All results below come from a machine-learned surrogate that estimates what the named method would give; none is a calculation or measurement. Some random noise has been added.

When the Hf (hcp)/Ge(001) heterointerface hosting substitutional tellurium (remark: an idealized interface) is treated with estimated r2SCAN, the segregation energy is -1.9 eV.
Using estimated r2SCAN, we find that the bulk-to-interface transfer energy (dopant energy at the best interface site minus that in the semiconductor) for interstitial palladium where a-Sc0.9Si0.1O1.55 meets Ge(001) (remark: an idealized interface; a learned potential made the glass) is about -0.4 eV.
At the estimated HSE06 level, the binding energy (positive if they attract) (between neutral defects) for the complex formed by a Ni-for-Sr substitution and an Y-for-Sr substitution in tetragonal STO is 0.3 eV.
For a monovacancy with one N and three As substituted in its first shell in diamond cubic Si (No. 227), the estimated HSE06 total binding energy (energy released on assembling the neutral cluster from isolated neutral defects) is 7.94 eV.
The complex binding energy for neutral defects (positive means attraction) that estimated HSE06 assigns to Zr on Si's site next to interstitial vanadium in zinc-blende SiGe (F-43m, an ordered alloy) is about 1.5 eV.
For an interface holding 1.00 ML of boron between AgMg(110) and IrO2(100) (remark: this method has passed no lab check, and failed one on pairs that react), the film-substrate work of separation (including relaxation, with the impurity remaining on the surface where it is more stable) at the estimated r2SCAN+rVV10 level of theory is 2.6 J/m2.
What does estimated HSE06 give for the interstitial-to-cluster binding energy of zirconium at an interstitial site trapped by a single As2V defect in diamond cubic Si (Fd$\bar{3}$m, #227) (remark: all defects neutral)? 2.5 eV.
For the relaxed work of separation for the interface between TiN(001) and Mo2C(111) containing 10.2 atoms/nm² of carbon (remark: not checked against measurements), the estimated r2SCAN value is 0.6 J/m2.
Entry for substitutional selenium at the buried interface of Ga-covered SiGe(110) (remark: an idealized interface): estimated r2SCAN segregation energy (minimum dopant energy over interface sites minus its energy within the semiconductor) = about -2.3 eV.
For an interstitial titanium atom at the buried interface of YGe-covered Si(110) (remark: an idealized interface), the segregation energy per dopant atom expected from estimated r2SCAN is -1.6 eV.
